compound & space group & case & method & result \\
\hline
K2Rb2InHgPb2 & Cm & temperature: 300 & ML-r²SCAN & mean lattice thermal conductivity with one isotope of each element at 300 K by the Boltzmann equation in r2SCAN 0.292 W/(m K) \\
orthorhombic Dy$_2$SrS$_4$ & Pnma & for T = 300 K & ML-r2SCAN+rVV10 & isotopically pure lattice thermal conductivity 2.60 W/(m K) \\
triclinic Ga$_6$Sr$_6$Te$_{11}$P$_4$Se$_{10}$ & P-1 & for T = 300 K & ML-r2SCAN+rVV10 & isotopically pure lattice thermal conductivity 0.49 W/(m K) \\
SrTi4O9 & Pbca & - & ML-r²SCAN & mean lattice thermal conductivity with one isotope of each element at 300 K by the Boltzmann equation in r2SCAN 2.11 W/(m K) \\
Na6WO4(O2)2 & Fd-3m & at 300 K & ML-r²SCAN & isotopically pure lattice thermal conductivity 2.42 W/(m K) \\
triclinic Nb$_6$Ta$_9$N$_{25}$ & P1 & for T = 300 K & ML-r²SCAN & isotopically pure lattice thermal conductivity 8.1 W/(m K) \\
tetragonal MnZnSe$_2$ & I-42d & - & ML-r2SCAN+rVV10 & mean lattice thermal conductivity with one isotope of each element at 300 K by the Boltzmann equation in r2SCAN 12.4 W/(m K) \\
tetragonal Sr$_2$Ca$_2$SiSn$_2$ & P-4 & temperature: 300 & ML-r²SCAN & mean lattice thermal conductivity with one isotope of each element at 300 K by the Boltzmann equation in r2SCAN 1.41 W/(m K) \\
cubic FeTaAs & F-43m & temperature: 300 & ML-r²SCAN & mean lattice thermal conductivity with one isotope of each element at 300 K by the Boltzmann equation in r2SCAN 33 W/(m K) \\
tetragonal AlSbO$_4$ & I4$_1$md & for T = 300 K & ML-r2SCAN+U & isotopically pure lattice thermal conductivity 30.8 W/(m K) \\
CuScSnTe2Se & Cmcm & at 300 K & ML-r²SCAN & isotopically pure lattice thermal conductivity 0.97 W/(m K) \\
orthorhombic Zr$_2$HfN$_4$ & Cmcm & temperature: 300 & ML-r²SCAN & mean lattice thermal conductivity with one isotope of each element at 300 K by the Boltzmann equation in r2SCAN 10.1 W/(m K) \\
CsBeSbO4 & Pna21 & at 300 K & ML-r²SCAN & isotopically pure lattice thermal conductivity 1.50 W/(m K) \\
ZnSc2GeN4 & I-42m & - & ML-r²SCAN & mean lattice thermal conductivity with one isotope of each element at 300 K by the Boltzmann equation in r2SCAN 30.0 W/(m K) \\
cubic LaPO$_4$ & P2$_1$3 & for T = 300 K & ML-r2SCAN+U & isotopically pure lattice thermal conductivity 2.40 W/(m K) \\
monoclinic ZnCu$_2$GeTeS$_3$ & Cm & - & ML-r²SCAN & mean lattice thermal conductivity with one isotope of each element at 300 K by the Boltzmann equation in r2SCAN 6.6 W/(m K) \\
Ca2Ti3O8 & Ia-3d & - & ML-r²SCAN & mean lattice thermal conductivity with one isotope of each element at 300 K by the Boltzmann equation in r2SCAN 3.6 W/(m K) \\
MgNiO2 & P3m1 & temperature: 300 & ML-r²SCAN & mean lattice thermal conductivity with one isotope of each element at 300 K by the Boltzmann equation in r2SCAN 41 W/(m K) \\
RbFeCl3 & Pnma & for T = 300 K & ML-r2SCAN+U & isotopically pure lattice thermal conductivity 1.01 W/(m K) \\
orthorhombic ZnSiAsP & I2$_1$2$_1$2$_1$ & for T = 300 K & ML-r²SCAN & isotopically pure lattice thermal conductivity 20.9 W/(m K) \\
Li3H3S2O9 & C2/m & at 300 K & ML-r²SCAN & isotopically pure lattice thermal conductivity 1.94 W/(m K) \\
orthorhombic HoLi$_3$P$_2$ & Cmme & - & ML-r2SCAN+rVV10 & mean lattice thermal conductivity with one isotope of each element at 300 K by the Boltzmann equation in r2SCAN 3.8 W/(m K) \\
ZnCoFe4O8 & C2/m & at 300 K & ML-r2SCAN+U & isotopically pure lattice thermal conductivity 19.9 W/(m K) \\
RbK2InAs2 & Ibam & - & ML-r2SCAN+rVV10 & mean lattice thermal conductivity with one isotope of each element at 300 K by the Boltzmann equation in r2SCAN 0.87 W/(m K) \\